Calculated results with some random noise added

formula, space group, system, method, pairing energy for (S_C–Vac_C)^3+ from S_C^2+ + Vac_C^+ (energy cost of separating the pair) [eV]
4H-silicon carbide, P6_3mc, sulfur-vacancy pair (SC–VC), approximate hybrid DFT (HSE06), -0.03